Surrogate-model predictions for known or invented materials (not calculations)

compound, space group, system, method, remark, result
La4AgZn3, P4/mmm, -, ML-r2SCAN, -, formation energy -0.31 eV per atom
AlGaSe6Zn3, #146, N_{Se}, ML-DD-RSH-CAM, further charges may be stable, acceptor ionization energy (0/-1) 0.62 eV
As4Hf2HgMg, #82, La_{Mg}, ML-r2SCAN+rVV10 with HSE06 band edges, further charges may be stable, acceptor ionization energy (0/-1) 1.45 eV
a-Mg0.73Sr0.27Ox, -, -, ML-HSE06, a learned potential made the glass, estimated band gap (tail states included) 4.21 eV